# Surrogate-model predictions for possibly hypothetical materials

Sc-Zr-Pt compound ScZrPt₆ (P4/mmm), (112) surface plane by ML-BEEF-vdW, on RPBE's structures → E_ads(H) from BEEF-vdW -0.56 eV
TiSnO2 (Cmc21), (100) surface by an ML model of the study of adsorption in HSE06 (starting from r2SCAN+rVV10's structures) → HSE06-calculated sulfur adsorption energy ΔE_S -0.51 eV
chromium nickel phosphide Cr₃NiP₂ (Pmc2₁), (010) surface plane by ML-RPBE → DFT-RPBE adsorption energy E_ads of N -0.73 eV
tin copper antimonide Sn₂CuSb₃ (P-4m2), (001) surface plane by ML-RPBE → adsorption energy of CO calculated with the RPBE functional -0.31 eV
Ti-Pt-Ni compound TiPtNi₂ (Cmcm), (110) surface plane by ML-RPBE → adsorption energy of HCOO calculated with the RPBE functional -1.92 eV
cobalt gallium boride Co₂GaB₂ (C2/m), (11-2) surface plane by ML-RPBE → adsorption energy of CO calculated with the RPBE functional -1.33 eV
titanium gallium telluride TiGa₃Te₄ (I4/mmm), (100) surface plane by ML-r²SCAN → DFT-r2SCAN adsorption energy of atomic hydrogen 0.07 eV
RbZn₂VSO₈ (P2₁/c), (20-1) surface plane by an ML model of the study of adsorption in HSE06 (starting from r2SCAN's structures) → H₂O adsorption energy (HSE06) -0.87 eV
Zr-Ga-Al compound ZrGa₂Al₆ (C2/m), (11-2) surface plane by ML-r²SCAN → DFT-r2SCAN adsorption energy of atomic carbon 2.28 eV
yttrium nickel platinum silicide Y₂Ni₃PtSi₄ (P-4m2), (001) surface plane by an ML model of the study of adsorption in HSE06 (starting from r2SCAN's structures) → HSE06-calculated hydrogen adsorption energy ΔE_H -0.62 eV
scandium hafnium nitride Sc₂Hf₃N₄ (P-3m1), (11-20) surface plane by an ML model of the study of adsorption in HSE06+D4 (starting from r2SCAN's structures) → O adsorption energy (HSE06+D4) -3.60 eV
yttrium rhodium telluride Y₆RhTe₅ (C2/m), (201) surface plane by ML-RPBE → DFT-RPBE adsorption energy E_ads of H -0.72 eV
hafnium tantalum carbide HfTa₂C₂ (Fddd), (101) surface plane by ML-r²SCAN → N₂ adsorption energy (r2SCAN) -3.16 eV
Zr₂BeCu₈SiGe (P1), (1-10) surface plane by an ML model of the study of adsorption in HSE06+D4 (starting from r2SCAN's structures) → F adsorption energy (HSE06+D4) -2.04 eV
copper cadmium lead sulfide Cu₂CdPbS₄ (I-42m), (102) surface plane by an ML model of the study of adsorption in HSE06+D4 (starting from r2SCAN+rVV10's structures) → S adsorption energy (HSE06+D4) 0.52 eV
V-Cu compound V₃Cu₂ (I4/mmm), (001) surface plane by ML-RPBE → DFT-RPBE adsorption energy E_ads of H -0.28 eV
scandium lead sulfide Sc₂PbS (Cmcm), (101) surface plane by ML-RPBE → DFT-RPBE adsorption energy E_ads of O -1.56 eV
lithium zinc nickel oxide Li₂ZnNi₃O₈ (P2₁3), (100) surface plane by ML-RPBE → DFT-RPBE adsorption energy E_ads of H -1.95 eV
Sc-Pt-Cu compound ScPt₂Cu (P4/mmm), (112) surface plane by an ML model of the study of adsorption in HSE06+D4 (starting from r2SCAN's structures) → HSE06-D4 adsorption energy of OH -1.15 eV
nickel copper silicide Ni₅Cu₂Si (I4/mmm), (114) surface plane by an ML model of the study of adsorption in HSE06 (starting from r2SCAN+D4's structures) → CO adsorption energy (HSE06) -2.18 eV
Ag8GaAl2 (P21/m), (001) surface by ML-RPBE → adsorption energy of CH₃ calculated with the RPBE functional 1.03 eV
Hf-Bi compound HfBi₂ (Pnma), (210) surface plane by ML-RPBE → adsorption energy of OOH calculated with the RPBE functional 2.32 eV
Cu₉Se₄S₃O₂ (Cc), (010) surface plane by ML-RPBE → adsorption energy of CO calculated with the RPBE functional -0.49 eV
bismuth ruthenium oxide BiRuO₄ (P2₁/c), (100) surface plane by ML-r²SCAN → NH₃ adsorption energy (r2SCAN) -0.87 eV